Estimates, from a fitted model

For each compound: ML-estimated band-gap energy [eV]; ML-estimated Debye temperature θ_D [K]
Be0.76Zn0.24Se 3.8 392
La3InCuS7 2.3 272
Cs₂CdPd₂PbSe₈ 1.1 151
Mg₂Be₃H₈N₆ 4.8 590
Cd₀.₇₅In₂.₁Cu₀.₀₀₈Ag₀.₁₉₂Te₄ 0.9 161
In₂FeS₃.₃₅Te₀.₆₅ 1.3 224
Al₀.₉Ga₀.₁As 2.2 380
In₂HgS₃.₈Te₀.₂ 1.7 199